These calculated values have been blurred a little, so none is exact

polar orthorhombic HfO2, 1NN complex of one Y atom in place of a host Hf atom with substitutional C on the O site by approximate HSE06 -> binding energy of the pair in charge state +1 1 eV
monoclinic ZrO2 (space group P21/c), Ta-on-Zr substitution with one H atom in an interstitial position as its nearest neighbour by approximate HSE06 -> binding energy (positive if they attract) (Ta_Zr(0) + H_i(-1) → Ta_Zr–H_i(-1)) 0.32 eV
4H-SiC (space group P63mc), C on Si's site next to C on Si's site by approximate HSE06 -> binding energy (positive if they attract) (between neutral defects) -0.13 eV
SiO2 (space group P3221), +3 state of the B interstitial, α-quartz by approximate r2SCAN -> rate-limiting migration barrier (along [0 0 1]) 0.7 eV